Q: What does ML-r²SCAN+rVV10 give for WSe2(0001) grown on Zr2InN(0001) (remark: this method failed a lab check)?
A: The work of separation is 1.68 J/m².

Task: estimate the ML-r²SCAN+rVV10 result for Mo3Ga(100) grown on Pt2Te3(0001) (remark: this method failed a lab check).
Answer: work of separation 1.90 J/m²

Task: estimate the ML-r²SCAN+rVV10 result for Pbcn Mo2C(010) on P-6m2 LiPd(10-10) (remark: this method failed a lab check).
Answer: work of separation 3.61 J/m²

Q: What does ML-r²SCAN+rVV10 give for P-4m2 AlInP2(112) [zincblende (110)] on Pm-3m BaSnO3(100) (remark: this method failed a lab check)?
A: The work of separation is 1.40 J/m².